Machine-learning estimates, not calculations

At the ML-predicted r²SCAN+rVV10 level, a P4/mmm MnPd(101)/Fm-3m Mg2Si(111) junction (remark: this method failed a lab check: work of separation) shows a work of separation of 2.16 J/m².
At the ML-predicted r²SCAN+rVV10 level, an Im-3m Mo(111)/Fm-3m K2O(111) junction (remark: this method failed a lab check: work of separation) shows a work of separation of 1.91 J/m².
At the ML-predicted r²SCAN+rVV10 level, the TaB(111) (CrB structure)–CoAl(110) interface (remark: this method has passed no lab check, and failed one on pairs that react) shows a work of separation of 4.17 J/m².
At the ML-predicted r²SCAN+rVV10 level, a Pm-3m CuAu3(110)/Pnnm FeSe2(101) junction (remark: this method failed a lab check: work of separation) shows a work of separation of 1.45 J/m².
At the ML-predicted r²SCAN+rVV10 level, the Al2O3(11−20) (corundum structure)–Pt(001) interface (remark: this method failed a lab check: a work of adhesion's change between two substrates) shows a work of separation of 1.45 J/m².
According to ML-predicted r²SCAN+rVV10, P63/mmc NbSe2(0001) on P42/nmc HfO2(001) (remark: this method failed a lab check: work of separation) has a work of separation of 0.33 J/m².
According to ML-predicted r²SCAN+rVV10, I41/amd YSi2(001) on P21/m HfTe3(001) has a work of separation of 0.57 J/m².
According to ML-predicted r²SCAN+rVV10, a Pnma GeSe(001)/F-43m InAs(110) junction has a work of separation of 0.4 J/m².
According to ML-predicted r²SCAN+rVV10, an Immm Na2PtO2(011)/I4/mcm TlInSe2(100) junction has a work of separation of 0.44 J/m².
At the ML-predicted r²SCAN+rVV10 level, R-3m Sb(0001) on Cmcm HfGe2(021) shows a work of separation of 0.66 J/m².
At the ML-predicted r²SCAN+rVV10 level, a P6_3/mmc K3Sb(0001)/P-3m1 HfS2(0001) junction shows a work of separation of 0.54 J/m².
According to ML-predicted r²SCAN+rVV10, the N-ended Ta2N(11−21) (ε-Fe2N structure)–CuAu(101) interface (remark: this method has passed no lab check, and failed one on pairs that react) has a work of separation of 1.98 J/m².
According to ML-predicted r²SCAN+rVV10, a Pbcn W2C(010)/P6_3/mmc LiO(0001) junction (remark: this method failed a lab check: work of separation) has a work of separation of 3.78 J/m².
At the ML-predicted r²SCAN+rVV10 level, Pnma NiGe(101) on P-6m2 MoP(10-10) shows a work of separation of 2.46 J/m².
According to ML-predicted r²SCAN+rVV10, P63/mmc Ti(10-10) on P2/c ZnWO4(010) (remark: this method failed a lab check: work of separation) has a work of separation of 3.15 J/m².
According to ML-predicted r²SCAN+rVV10, P63/mmc PtSb(10-11) on Immm Nb3B4(001) has a work of separation of 3.75 J/m².